| Formula | Functional | Remark | n-SBH [eV] |
|---|---|---|---|
| TaPt2/Si (110) stack | ML-r²SCAN with HSE06 band edges | this method failed a lab check | 0.6 |
| Hf2Ga3/InAlAs2 (110) stack | ML-r²SCAN with HSE06 band edges | this method failed a lab check | 0.5 |
| Au2Ga/GaN (0001) stack | ML-r²SCAN with HSE06 band edges | this method failed a lab check | 1.0 |
| NiB/Ga2AsP (001) stack | ML-r²SCAN with HSE06 band edges | this method failed a lab check | 1.1 |
| Hf2Ni on Si(111), with segregated Ba | ML-r²SCAN with HSE06 band edges | this method failed a lab check | 0.4 |
| TaPd2/c-BN (110) stack | ML-r²SCAN with HSE06 band edges | this method failed a lab check | 3.0 |
| HfGe2/CdS (10-10) stack | ML-r²SCAN with HSE06 band edges | this method failed a lab check | 0.0 |
| TaIr3/α-Ga2O3 (0001) stack | ML-r²SCAN with HSE06 band edges | this method failed a lab check | 0.9 |
| AuZn/β-Ga2O3 (100) stack | ML-r²SCAN with HSE06 band edges | this method failed a lab check | 0.4 |
| ScNi2 on β-Ga2O3(100) | ML-r²SCAN with HSE06 band edges | this method failed a lab check | 0.1 |
| TiPdGe/InP (001) stack | ML-r²SCAN with HSE06 band edges | this method failed a lab check | 0.3 |
| VPt/ZnTe (110) stack | ML-r²SCAN with HSE06 band edges | this method failed a lab check | 1.1 |
| PtPb4/CdZnTe2 (001) stack | ML-r²SCAN with HSE06 band edges | this method failed a lab check | 0.7 |
| ScPt/GaN (000-1) stack | ML-r²SCAN with HSE06 band edges | this method failed a lab check | 0.7 |
| Sc3RuC4 on GaN(000-1) | ML-r²SCAN with HSE06 band edges | this method failed a lab check | 0.3 |
| Hf2Si/AlGaAs2 (001) stack | ML-r²SCAN with HSE06 band edges | this method failed a lab check | 0.8 |
| ScNi2 on Ge(110) | ML-r²SCAN with HSE06 band edges | this method failed a lab check | 0.4 |
| Ca2N/CdZnTe2 (110) stack | ML-r²SCAN with HSE06 band edges | this method failed a lab check | 0.2 |
| Ti2N/diamond (001) stack | ML-r²SCAN with HSE06 band edges | this method failed a lab check | 4.1 |
| IrGa/GaAs (001) stack | ML-r²SCAN with HSE06 band edges | this method failed a lab check | 0.6 |
| Pt3Si/AlGaN2 (10-10) stack | ML-r²SCAN with HSE06 band edges | this method failed a lab check | 1.8 |
| Hf5Si3/3C-SiC (001) stack | ML-r²SCAN with HSE06 band edges | this method failed a lab check | 0.4 |
| LaZn/F-terminated diamond (111) stack | ML-r²SCAN with HSE06 band edges | this method failed a lab check | 0.4 |
| TiCr2/AlAs (110) stack | ML-r²SCAN with HSE06 band edges | this method failed a lab check | 0.6 |
| ZrVSi on diamond(110) | ML-r²SCAN with HSE06 band edges | this method failed a lab check | 4.3 |
| Nb3Au/GaAs (001) stack | ML-r²SCAN with HSE06 band edges | this method failed a lab check | 0.6 |
| Nb3Ge/AlAs (001) stack | ML-r²SCAN with HSE06 band edges | this method failed a lab check | 0.8 |
| Ti2Ga3 on GaSb(110) | ML-r²SCAN with HSE06 band edges | this method failed a lab check | 0.3 |
| PtIn2/Ga2AsP (110) stack | ML-r²SCAN with HSE06 band edges | this method failed a lab check | 1.2 |
| CaSn3/Si (110) stack | ML-r²SCAN with HSE06 band edges | this method failed a lab check | 0.7 |
| Ni4B3/InAlAs2 (001) stack | ML-r²SCAN with HSE06 band edges | this method failed a lab check | 0.6 |
| Hf2Ga3/BAs (001) stack | ML-r²SCAN with HSE06 band edges | this method failed a lab check | 1.1 |